Learned estimates of DFT results for materials that may not exist (not calculations).

1. AlGaP (Al fraction 0.5)/In0.125Ga0.875As0.4375P0.5625 heterojunction on a (001) GaP0.875Sb0.125 substrate: ML-HSE06+SOC (remark: this method failed a lab check) conduction band lineup (In0.125Ga0.875As0.4375P0.5625 measured from Al0.5Ga0.5P) 0.3 eV
2. melt-quenched amorphous tin germanium oxide (Sn0.52Ge0.48O2): ML-DFT (r2SCAN) (remark: a learned potential made the glass) low-frequency dielectric constant 11
3. Cd3Nb2O7 in I4/mmm, tetragonal: ML-r2SCAN+rVV10 estimated bandgap energy 0.0 eV
4. β-Al1.25In0.5Ga0.25O3/β-(Al0.25Ga0.75)2O3 heterojunction on a (010) β-Al0.25Ga1.75O3 substrate: an ML model of a dielectric-dependent hybrid+SOC (remark: this method failed a lab check) conduction band lineup (β-Al0.5Ga1.5O3 measured from β-Al1.25In0.5Ga0.25O3) 0.1 eV
5. Y14ZrCd in P-6m2, hexagonal: ML-DFT (r2SCAN) incompressibility 43 GPa
6. BaHf2O5 in Pnma, neutral Ba vacancy, Ba-rich: ML-DFT (r2SCAN) ΔEf 9.8 eV
7. AlAsSb (Sb fraction 0.625)/In0.25Ga0.75As0.25Sb0.75 heterojunction on a (001) GaAs substrate: ML-HSE06+SOC (remark: this method failed a lab check) conduction band lineup (In0.25Ga0.75As0.25Sb0.75 measured from AlAs0.375Sb0.625) 0.0 eV
8. ordered ZnSe0.25S0.75 in P-43m, cubic, phosphorus substitutional on selenium: ML-hybrid DFT (HSE06) (remark: further charges may be stable) (-1/0) charge transition level above the VBM 0.7 eV